Estimated by a model fitted to DFT

3C-SiC (space group F-43m), Al_C-Sn_Si pair / ML-estimated HSE06 (remark: shallow levels aren't counted) / +2/+1 ionization level above the VBM 0.4 eV